Formula & Method & Remark & Gate electrode EWF [eV] \\
\hline
Ti$_{3}$Pt/amorphous ZrO$_{2}$, interfacial oxygen 4.5 nm⁻² & ML-r²SCAN & a learned potential made the glass; this method failed a lab check & 3.7 \\
Sr/amorphous SiO$_{2}$ & ML-r²SCAN & a learned potential made the glass; this method failed a lab check & 2.9 \\
TiW on amorphous HfSiO4 & ML-r²SCAN & a learned potential made the glass; this method failed a lab check & 4.0 \\
AgPt on amorphous HfSiO4 & ML-r²SCAN & a learned potential made the glass; this method failed a lab check & 4.5 \\
Au$_{3}$Lu/amorphous SiO$_{2}$ & ML-r²SCAN & a learned potential made the glass; this method failed a lab check & 4.1 \\
crystalline Zr3NbN4 on amorphous ZrO2 & ML-r²SCAN & a learned potential made the glass; this method failed a lab check & 3.5 \\
Cr on amorphous HfSiO4 & ML-r²SCAN & a learned potential made the glass; this method failed a lab check & 4.2 \\
Mn$_{3}$Ag/amorphous HfO$_{2}$ & ML-r²SCAN & a learned potential made the glass; this method failed a lab check & 4.0 \\
CdCa on amorphous SiO2 & ML-r²SCAN & a learned potential made the glass; this method failed a lab check & 3.0 \\
CdTc/amorphous HfO$_{2}$ & ML-r²SCAN & a learned potential made the glass; this method failed a lab check & 3.8 \\
VW/amorphous SiO$_{2}$ & ML-r²SCAN & a learned potential made the glass; this method failed a lab check & 4.0 \\
crystalline CrNbC$_{2}$/amorphous ZrO$_{2}$, interfacial oxygen 7 nm⁻² & ML-r²SCAN & a learned potential made the glass; this method failed a lab check & 4.2 \\